Surrogate-model predictions

At the ML-HSE06 level, a nearest-neighbor pair of a Zr_Al substitution and a Be_Al substitution in α-Al2O3 (R-3c) (remark: shallow levels aren't counted) shows a E(+1/0) − E_VBM of 0.75 eV.
At the ML-estimated HSE06 level, Ca at a site normally held by Hf as a nearest neighbour of Si substituting for O in polar orthorhombic HfO2 (Pca21) (remark: shallow levels aren't counted) shows a position of the -3/-4 level above the VBM of 3.95 eV.
According to ML-HSE06, the nearest-neighbour pair of substitutional I on the C site and the Ag_Si substitutional defect in 4H-SiC (remark: shallow levels aren't counted) has a ε(+2/+1) − E_V of 0.74 eV.
According to ML-estimated HSE06, N substituting for O adjacent to a single Na atom replacing Zr in monoclinic ZrO2 (remark: shallow levels aren't counted) has a location of ε(0/-1) above the valence band edge of 2.32 eV.